# Neural-network predictions for known or invented materials (not first-principles results)

| Crystal | Space group | Functional | Largest sphere-integrated spin magnetisation [μ_B] |
|---|---|---|---|
| CeIn2Ga3 | P6/mmm | ML-r²SCAN | 0.93 |
| Fe2VHfSi2O9 | C2/c | ML-r2SCAN+U | 3.45 |
| VMgBiO5 | Pbam | ML-r2SCAN+U | 0.88 |
| V3Ba8N8 | P1 | ML-r²SCAN | 0.34 |
| Ga2CoTi3 | Ima2 | ML-r²SCAN | 1.10 |
| CoNiBe14O16 | P4/mmm | ML-r2SCAN+U | 2.46 |
| Cu2MoGe | Fmmm | ML-r²SCAN | 0.52 |
| Ti5Y3Gd2O15 | Pnma | ML-r2SCAN+U | 6.97 |
| FeCr7O10F4 | P4/nmm | ML-r2SCAN+U | 3.33 |
| Al8CoCa3O16 | P-4m2 | ML-r2SCAN+U | 2.50 |
| HfCo2As | Fm-3m | ML-r²SCAN | 1.20 |
| Ac2Fe3GeHO9 | P2 | ML-r2SCAN+U | 3.81 |
| BiCeCl5F2 | I-4c2 | ML-r2SCAN+U | 0.85 |
| CePHf | P6_3/mmc | ML-r2SCAN+rVV10 | 0.75 |
| Co2Se | I222 | ML-r2SCAN+rVV10 | 1.88 |
| Ba3IrO6 | C2/m | ML-r²SCAN | 1.21 |
| Pt6PdCr2 | Fmmm | ML-r²SCAN | 2.89 |
| Zr8ZnSi9GeRu2 | P2/m | ML-r²SCAN | 0.29 |
| SnAgRuMn | F-43m | ML-r²SCAN | 3.97 |
| CuCoTi | Cmcm | ML-r²SCAN | 1.01 |
| Ir10Zn3Hf3Lu10 | Fmm2 | ML-r²SCAN | 0.19 |
| Sc2BeCo2 | Immm | ML-r²SCAN | 0.75 |
| PdBi3Ni2In9Cd3 | Pmma | ML-r²SCAN | 0.39 |
| Ca2CoRh2 | Immm | ML-r²SCAN | 2.15 |